Rough figures, taken from calculations and perturbed at random.

Within approximate HSE, the (0/−2) level relative to the valence band maximum for Ti on Zr's site next to interstitial O in monoclinic ZrO2 (P21/c) comes to about 2.1 eV.
What does approximate PBE0 give for the (0/−2) level relative to the valence band maximum of a magnesium divacancy (V_{Mg}–V_{Mg}) in magnesium oxide (remark: v_Mg–v_Mg(0) can rearrange into a lower defect; the host may rearrange around v_Mg–v_Mg(0))? 1.6 eV.
The value we adopt for the approximate HSE (+2/0) level relative to the valence band maximum of As on Ge's site next to Sb on Ge's site in diamond-cubic Ge (Fd-3m) is 0.69 eV.
The (−1/−3) level relative to the valence band maximum for a C substitutional on O next to a H interstitial (C_{O}–Hᵢ) in sapphire (alumina) (remark: the host may rearrange around C_O–H_i(-3)), according to approximate PBE0, is about 8.2 eV.
Within the approximate r²SCAN approximation, the (0/−1) level relative to the valence band maximum for As on Si's site next to Pt on Si's site in diamond cubic Si (Fd-3m) takes the value 0.8 eV.
